Estimated by a model fitted to DFT

Task: estimate the ML-HSE06 result for substitutional Mg on the Si sublattice next to Te substituting for O in α-quartz SiO2.
Answer: association energy for Mg_Si(-2) + Te_O(0) → Mg_Si–Te_O(-2) 0.84 eV

Q: What does ML-estimated HSE06 give for the C_Si-In_C pair in 4H-SiC (P63mc)?
A: The binding energy, neutral complex from neutral partners is 2.14 eV.